Na2KAgSe2 (Ibam) | ML-r²SCAN + SOC | spin splitting ΔE_VB: 0.00 meV
AlVO4 (aluminium orthovanadate) (P21) | ML-r²SCAN + SOC | spin splitting ΔE_VB: 0.00 meV